Estimated by a model fitted to DFT

Crystal & Method & Interface separation energy [J/m2] \\
\hline
Ta5N6 (0001) (P63/mcm) grown on Ta2Si (112) (I4/mcm) & estimated r2SCAN+rVV10 & 4.1 \\